* HfSiO4 covered by largely disordered La3Ga, with 4.5 interfacial O atoms per nm²: ML-r²SCAN (remark: a learned potential made the glass) unrelaxed work of separation 2.87 J/m²
* CoOs on amorphous ZrO2 with 4.5 O/nm² between them: ML-r²SCAN (remark: a learned potential made the glass) unrelaxed work of separation 2.44 J/m²
* HfO2 covered by Ti3Lu: ML-r²SCAN (remark: a learned potential made the glass) unrelaxed work of separation 4.11 J/m²
* HfO2 covered by largely disordered Tl: ML-r²SCAN (remark: a learned potential made the glass) unrelaxed work of separation 0.32 J/m²
* RuNb on amorphous Al2O3: ML-r²SCAN (remark: a learned potential made the glass) unrelaxed work of separation 2.45 J/m²
* HfO2 covered by crystalline MoTa: ML-r²SCAN (remark: a learned potential made the glass) unrelaxed work of separation 2.89 J/m²
* Al2O3 covered by Mo3Si, with 2 interfacial O atoms per nm²: ML-r²SCAN (remark: a learned potential made the glass) unrelaxed work of separation 2.01 J/m²
* ZrO2 covered by Ti3Ir, with 2 interfacial O atoms per nm²: ML-r²SCAN (remark: a learned potential made the glass) unrelaxed work of separation 4.40 J/m²
* HfO2 covered by IrSi3: ML-r²SCAN (remark: a learned potential made the glass) unrelaxed work of separation 2.16 J/m²
* HfO2 covered by largely disordered ZnMo: ML-r²SCAN (remark: a learned potential made the glass) unrelaxed work of separation 1.94 J/m²
* HfSiO4 covered by Ta3Hf: ML-r²SCAN (remark: a learned potential made the glass) unrelaxed work of separation 2.53 J/m²
* crystalline V3Pt on amorphous Al2O3: ML-r²SCAN (remark: a learned potential made the glass) unrelaxed work of separation 3.11 J/m²
* ZrO2 covered by crystalline Zn3Ru: ML-r²SCAN (remark: a learned potential made the glass) unrelaxed work of separation 1.22 J/m²
* Sc3Nb on amorphous ZrO2: ML-r²SCAN (remark: a learned potential made the glass) unrelaxed work of separation 4.83 J/m²
* Al2O3 covered by Y3Zn: ML-r²SCAN (remark: a learned potential made the glass) unrelaxed work of separation 3.80 J/m²
* ZrO2 covered by Al3Ga, with 7 interfacial O atoms per nm²: ML-r²SCAN (remark: a learned potential made the glass) unrelaxed work of separation 3.63 J/m²